Estimates for ideal, clean interfaces

Q: What does ML-estimated r²SCAN+rVV10 give for P6_3/mmc CuAlO2 (10-10) with a Fm-3m Co (110) overlayer (remark: this method failed a lab check: work of separation)?
A: The work of separation W_sep is 1.3 J m-2.

Task: estimate the ML-estimated r²SCAN+rVV10 result for Fm-3m Pb (100) with a P6/mmm YCo5 (10-10) overlayer.
Answer: work of separation W_sep 2.37 J m-2

Task: estimate the ML-estimated r²SCAN+rVV10 result for Au(001) on CaF2(110) (fluorite structure) (remark: this method failed a lab check: a work of adhesion's change between two substrates).
Answer: work of separation W_sep 0.53 J m-2

Q: What does ML-estimated r²SCAN+rVV10 give for R-3c InF3 (01-12) with a Cm ScAl3N4 (010) [wurtzite (11-20)] overlayer?
A: The work of separation W_sep is 2.66 J m-2.

Task: estimate the ML-estimated r²SCAN+rVV10 result for I4/mmm Cs2HgO2(101) on P63/mmc BN(0001).
Answer: work of separation W_sep 0.21 J m-2

Task: estimate the ML-estimated r²SCAN+rVV10 result for F-43m BAs (110) with a Fm-3m LaH2 (111) overlayer (remark: this method failed a lab check: work of separation).
Answer: work of separation W_sep 1.74 J m-2

Task: estimate the ML-estimated r²SCAN+rVV10 result for Pnnm RuSb2 (101) with a Pnma TiSi (210) overlayer (remark: this method failed a lab check: work of separation).
Answer: work of separation W_sep 2.29 J m-2

Task: estimate the ML-estimated r²SCAN+rVV10 result for the Pb (111)–Y2SiO5 (001) interface (remark: this method failed a lab check: a work of adhesion's change between two substrates).
Answer: work of separation W_sep 0.6 J m-2

Q: What does ML-estimated r²SCAN+rVV10 give for Fm-3m Cu(100) on R-3m CuRhO2(10-14) (remark: this method failed a lab check: work of separation)?
A: The work of separation W_sep is 2.28 J m-2.

Q: What does ML-estimated r²SCAN+rVV10 give for R-3m RbNdO2 (0001) with a Fm-3m AcH2 (111) overlayer (remark: this method failed a lab check: work of separation)?
A: The work of separation W_sep is 0.17 J m-2.

Task: estimate the ML-estimated r²SCAN+rVV10 result for P6/mmm VB2 (10-12) with a Fm-3m ScSb (100) overlayer.
Answer: work of separation W_sep 2.81 J m-2

Q: What does ML-estimated r²SCAN+rVV10 give for Fm-3m Rb2PbCl6(110) on P-3m1 Pr2O2Se(0001)?
A: The work of separation W_sep is 0.95 J m-2.

Q: What does ML-estimated r²SCAN+rVV10 give for Fm-3m HoTe (100) with a R-3m SrSn2As2 (0001) overlayer?
A: The work of separation W_sep is 0.69 J m-2.

Q: What does ML-estimated r²SCAN+rVV10 give for I4/m Ga2Te5 (101) with a P6_3/mmc MnAs (10-10) overlayer (remark: this method failed a lab check: work of separation)?
A: The work of separation W_sep is 0.71 J m-2.

Task: estimate the ML-estimated r²SCAN+rVV10 result for Pnnm CaBr2 (100) with a R-3m BaGeF6 (11-20) overlayer.
Answer: work of separation W_sep 0.37 J m-2

Task: estimate the ML-estimated r²SCAN+rVV10 result for I4/mcm Ta5Ge3(101) on P-6m2 MoC(11-20).
Answer: work of separation W_sep 5.11 J m-2

Q: What does ML-estimated r²SCAN+rVV10 give for Fm-3m PbS(110) on P21/m TiS3(10-1)?
A: The work of separation W_sep is 0.41 J m-2.

Task: estimate the ML-estimated r²SCAN+rVV10 result for I4/mmm K2UO4 (001) with an I4/mcm Zr2Si (101) overlayer (remark: this method failed a lab check: work of separation).
Answer: work of separation W_sep 1.49 J m-2

Q: What does ML-estimated r²SCAN+rVV10 give for Pbca PdS2(001) on P-6m2 GaSe(0001)?
A: The work of separation W_sep is 0.28 J m-2.

Q: What does ML-estimated r²SCAN+rVV10 give for I-42d CuBSe2 (103) with a P6_3/mmc Ru (0001) overlayer (remark: this method failed a lab check: work of separation)?
A: The work of separation W_sep is 1.74 J m-2.

Task: estimate the ML-estimated r²SCAN+rVV10 result for Cmcm BaZnOS(011) on R-3m KErS2(0001).
Answer: work of separation W_sep 0.83 J m-2

Task: estimate the ML-estimated r²SCAN+rVV10 result for Fm-3m Tl2PtCl6 (110) with a Fm-3m Rh2P (110) overlayer (remark: this method failed a lab check: work of separation).
Answer: work of separation W_sep 0.78 J m-2

Task: estimate the ML-estimated r²SCAN+rVV10 result for the Os (0001)–MgF2 (110) interface (remark: this method failed a lab check: a work of adhesion's change between two substrates).
Answer: work of separation W_sep 0.71 J m-2

Task: estimate the ML-estimated r²SCAN+rVV10 result for P4/mmm TaRu (110) with a Fm-3m Ag (110) overlayer.
Answer: work of separation W_sep 2.81 J m-2